compound, functional, dens. [g/cc]
"glassy Ge–Si–As–Te (7 at.% Ge, 6 at.% Si, 12 at.% As and 75 at.% Te)", an ML model of a learned potential, 5.29
glassy YSiOx (Y:Si = 60:40), an ML model of a learned potential, 4.19
"glassy Ga–Ge–As–Se–S (8 at.% Ga, 7 at.% Ge, 21 at.% As, 3 at.% Se and 61 at.% S)", an ML model of a learned potential, 2.97
"glassy Ge–As–S (18 at.% Ge, 18 at.% As and 64 at.% S)", an ML model of a learned potential, 2.64
amorphous S77Sc23 oxynitride with 23% N, an ML model of a learned potential, 3.22
glassy silicon titanium oxide (Si₀.₆₁Ti₀.₃₉O₂), an ML model of a learned potential, 2.71
glassy AlMgSiOx (Al:Mg:Si = 71:21:8), an ML model of a learned potential, 2.83
glassy GeScTaOx (Ge:Sc:Ta = 70:18:12), an ML model of a learned potential, 3.98
"glassy La-Ge-Ta-O-N (cation ratio La:Ge:Ta = 56:33:11, N/(N+O) = 0.25)", an ML model of a learned potential, 5.86
"glassy Si–As–Te–Se (15 at.% Si, 52 at.% As, 10 at.% Te and 23 at.% Se)", an ML model of a learned potential, 4.12
glassy SiYTaOx (Si:Y:Ta = 62:25:13), an ML model of a learned potential, 3.67
"glassy Al–As–S (4 at.% Al, 48 at.% As and 48 at.% S)", an ML model of a learned potential, 3.26
amorphous Sc69Si31 oxide, an ML model of a learned potential, 3.38
amorphous La75Si25 oxide, an ML model of a learned potential, 5.46
"glassy Si-Ta-Al-O-N (cation ratio Si:Ta:Al = 79:16:5, N/(N+O) = 0.34)", an ML model of a learned potential, 3.55
glassy Ge–S (26 at.% Ge and 74 at.% S), an ML model of a learned potential, 2.27
amorphous Se87Al13 oxynitride with 30% N, an ML model of a learned potential, 3.72
glassy SiAlScOx (Si:Al:Sc = 50:44:6), an ML model of a learned potential, 2.52
"glassy Si-Al-O-N (cation ratio Si:Al = 63:37, N/(N+O) = 0.33)", an ML model of a learned potential, 2.72
glassy SiAlMgTiOx (Si:Al:Mg:Ti = 51:32:9:8), an ML model of a learned potential, 2.48
"glassy Ge–Si–As–Te (3 at.% Ge, 9 at.% Si, 5 at.% As and 83 at.% Te)", an ML model of a learned potential, 5.30
glassy AlGeTiOx (Al:Ge:Ti = 65:30:5), an ML model of a learned potential, 3.28
"glassy As–Sb–Te–S (11 at.% As, 14 at.% Sb, 52 at.% Te and 23 at.% S)", an ML model of a learned potential, 5.13
"glassy Si–Te–Se (8 at.% Si, 81 at.% Te and 11 at.% Se)", an ML model of a learned potential, 5.31
"glassy Si-La-O-N (cation ratio Si:La = 66:34, N/(N+O) = 0.13)", an ML model of a learned potential, 3.94
"glassy Ge–Se–S (32 at.% Ge, 46 at.% Se and 22 at.% S)", an ML model of a learned potential, 3.46
glassy GeCSe (atomic ratio Ge:C:Se = 30:10:60), an ML model of a learned potential, 4.00
"glassy Ge–Si–Se (26 at.% Ge, 13 at.% Si and 61 at.% Se)", an ML model of a learned potential, 3.93
glassy silicon lanthanum oxide (La/(Si+La) = 0.23), an ML model of a learned potential, 3.17
amorphous Sb13Te49Se38, an ML model of a learned potential, 5.39
"glassy Sb–Te–Se (53 at.% Sb, 37 at.% Te and 10 at.% Se)", an ML model of a learned potential, 5.98
"glassy Si-Mg-O-N (cation ratio Si:Mg = 58:42, N/(N+O) = 0.36)", an ML model of a learned potential, 2.77